Surrogate-model predictions

[ML-predicted r2SCAN+rVV10] Ti₂O (0001) [P-3m1] covered by Ir₂Si (010) [Pnma]: work of separation (WoS) = 5.81 J/m2
[ML-predicted r2SCAN+rVV10] Sr₃Sn₂O₇ (100) [Cmcm] covered by WC (10-10) [P-6m2] (remark: this method failed a lab check: work of separation): work of separation (WoS) = 0.66 J/m2
[ML-predicted r2SCAN+rVV10] Ge (100) [Fd-3m] covered by Nb₅B₆ (010) [Cmmm] (remark: this method failed a lab check: work of separation): work of separation (WoS) = 3.21 J/m2
[ML-predicted r2SCAN+rVV10] R32 Ni3S2(01-12) on Pm-3m MgAg(110): work of separation (WoS) = 2.2 J/m2
[ML-predicted r2SCAN+rVV10] Pm-3n V3Si(100) on P6/mmm YB2(10-11): work of separation (WoS) = 3.15 J/m2
[ML-predicted r2SCAN+rVV10] GaSe (0001) [P6₃/mmc] covered by LuS (100) [Fm-3m] (remark: this method failed a lab check: work of separation): work of separation (WoS) = 0.5 J/m2
[ML-predicted r2SCAN+rVV10] BaSnO₃ (110) [Pm-3m] covered by Cu₂CdSiTe₄ (110) [I-42m]: work of separation (WoS) = 0.83 J/m2
[ML-predicted r2SCAN+rVV10] BaHCl (001) [P4/nmm] covered by TiB (001) [Pnma] (remark: this method failed a lab check: work of separation): work of separation (WoS) = 0.89 J/m2
[ML-predicted r2SCAN+rVV10] CoPt (001) [P4/mmm] covered by LaRu₂ (111) [Fd-3m]: work of separation (WoS) = 3.37 J/m2
[ML-predicted r2SCAN+rVV10] CaCO₃ (10-14) [R-3c] covered by NdSe (100) [Fm-3m] (remark: this method failed a lab check: work of separation): work of separation (WoS) = 0.73 J/m2
[ML-predicted r2SCAN+rVV10] Si (111) [Fd-3m] covered by SrTe (100) [Fm-3m]: work of separation (WoS) = 0.94 J/m2
[ML-predicted r2SCAN+rVV10] Mg₂Si (110) [Fm-3m] covered by VN (100) [Fm-3m] (remark: this method failed a lab check: work of separation): work of separation (WoS) = 1.14 J/m2